# ML estimates

We ran ML-HSE06+D3 on ZrI2 (zirconium(II) iodide) (R3m, No. 160) and found that its predicted bandgap energy is 0.85 eV.
When NbTi2Zr3N5 (Cm, No. 8) is calculated with ML-r²SCAN, quasi-harmonic to first order, the direction-averaged linear expansion coefficient αL(300 K) computed with the r2SCAN functional is 6.4 ×10⁻⁶ K⁻¹.
When AcCsSiSe4 (P2_1/m, No. 11) is calculated with ML-r2SCAN meta-GGA, the r2SCAN high-frequency relative permittivity is 4.71.
When InMnPd2 (I4/mmm, No. 139) is calculated with ML-DFT (PBEsol), the room-temperature resistivity is 8.6 μΩ-cm.
When Rb6PuIr2Br12Cl6 (Immm) is calculated with ML-r²SCAN+U+rVV10, the hole effective mass mp* is 3.22 m0.
When Se_{i} in AgY4Li3Se8 (R-3m, No. 166) (in the growth that favours it most) is calculated with ML-r²SCAN+rVV10 with HSE06 band edges (remark: further charges may be stable), the defect formation energy E^f for a mid-gap Fermi level is 1.62 eV.
When PtBe3Se4 (C2/c, No. 15) is calculated with ML-r2SCAN meta-GGA, the predicted bandgap energy is 1.11 eV.
When GeMnF5 (P2_12_12_1, No. 19) is calculated with ML-r²SCAN+U (remark: without LO-TO splitting), the highest-frequency Γ mode without LO–TO splitting is 604 cm-1.
We ran ML-r2SCAN meta-GGA on the V3B2/ZnS(110) contact and found that its interfacial energy γ is 1.42 J m⁻².
When Ni3Cd2CaSr3P6O24 (Pm, No. 6) (at 300 K) is calculated with ML-r²SCAN+U, the kL (no isotope scattering) is 1.38 W/mK.
When a-(TiO2)0.6(PbO)0.21(ZrO2)0.19 is calculated with ML-r²SCAN+rVV10 (remark: a learned potential made the glass), the energy of formation ΔEf is -3.10 eV/atom.
We ran ML-r²SCAN+rVV10 on a-Mo62N11H27 (at.%, density 2.211 g/cm³) (remark: a learned potential made the glass) and found that its Young's modulus E is 206 GPa.
We ran ML-r²SCAN+U, with HSE06's ε∞ on Fe2Na8O7 (P-1, No. 2) and found that its static k value is 7.8.
When Ru3La6P2Se (C2/m, No. 12) is calculated with ML-r²SCAN+rVV10, the Drude plasma frequency is 2.02 eV.
We ran ML-HSE06+D3 on Cr(BrF)F2·Br2O (Cmc21) and found that its predicted bandgap energy is 1.19 eV.
We ran ML-r²SCAN with hybrid band edges on amorphous Mg0.9Hf0.1O1.1 on 4H-SiC (remark: a learned potential made the glass; this method failed a lab check) and found that its electron injection barrier is -0.03 eV.
We ran ML-r2SCAN meta-GGA on PtAl2Tm2 (Immm, No. 71) and found that its rigidity modulus is 51 GPa.
When amorphous Si61Te25Ni14 oxide is calculated with ML-r2SCAN meta-GGA (remark: a learned potential made the glass), the zero-frequency dielectric constant is 6.84.
We ran ML-r²SCAN+rVV10 on KCl2 (I4/mmm, No. 139) and found that its hole effective mass mp* is 2.30 m0.
When the VB/InAlAs2(001) contact is calculated with ML-r²SCAN with HSE06 band edges (remark: this method failed a lab check), the Ec − EF at the interface is 0.59 eV.
We ran ML-r²SCAN+rVV10 on V_{As}^0 in KAsS2 (C2/m, No. 12) (As-rich) and found that its formation energy E_f is 1.49 eV.
When U2V2O11 (uranyl pyrovanadate) (P2_1/c, No. 14) is calculated with ML-HSE06 hybrid DFT, the ε_inf is 3.51.
When CrSr3Sb2O9 (C2/m, No. 12) is calculated with ML-HSE06 hybrid DFT, the ε_inf is 4.15.
We ran ML-r²SCAN with HSE06's shift on a-Al0.42Y0.32Hf0.26O1.21N0.28 (remark: a learned potential made the glass; this method failed a lab check) and found that its predicted E_Tauc is 4.29 eV.
When a-Al0.73Mg0.27O0.55N0.55 is calculated with ML-r²SCAN with HSE06's shift (remark: a learned potential made the glass; this method failed a lab check), the predicted E_Tauc is 3.83 eV.
When a stack with a mixed oxide of scandium (75%) and strontium (25%) between amorphous SiO2 and amorphous HfO2 is calculated with ML-r2SCAN meta-GGA (remark: a learned potential made the glass; this method failed a lab check; the HfO2 is largely crystalline), the gate threshold voltage shift is -0.453 V.
We ran ML-r2SCAN meta-GGA on As and Ge on each other's sites in Sr4GeAs4 (P42/nmc) (charge: 0) and found that its antisite pair formation energy (nearby sites) is 2.48 eV.
We ran ML-r2SCAN meta-GGA on Na3CoSe2S2 (Cmm2) and found that its predicted bandgap energy is 0.55 eV.
When Cu6Co2ZnAl7 (I4/mmm, No. 139) is calculated with ML-r2SCAN meta-GGA, the Drude plasma frequency is 5.24 eV.
When a-(ZrO2)0.5(WO3)0.5 is calculated with ML-r²SCAN+rVV10 (remark: a learned potential made the glass), the energy of formation ΔEf is -2.85 eV/atom.
When Bi4Al8Pd9Ir3 (P-42m, No. 111) is calculated with ML-r2SCAN meta-GGA, the rigidity modulus is 35.6 GPa.
We ran ML-r2SCAN meta-GGA on La2CaO4 (Pnma, No. 62) and found that its average linear thermal expansion coefficient at 300 K is 13.3 ×10⁻⁶ K⁻¹.